Machine-learning estimates, not calculations

{"compound": "Ni3S2 (01-12)/V (110) interface", "method": "ML-predicted r2SCAN+rVV10", "work per unit area to separate the interface into two free surfaces [J/m^2]": 4.11}
{"compound": "Ir2P (111)/Pt (100) interface", "method": "ML-predicted r2SCAN+rVV10", "work per unit area to separate the interface into two free surfaces [J/m^2]": 4.06}
{"compound": "RbN3 (112)/monoclinic Al2O3 (100) interface", "method": "ML-predicted r2SCAN+rVV10", "work per unit area to separate the interface into two free surfaces [J/m^2]": 0.65}
{"compound": "MgBe2N2 (10-11)/Sr2NBr (0001) interface", "method": "ML-predicted r2SCAN+rVV10", "work per unit area to separate the interface into two free surfaces [J/m^2]": 0.27}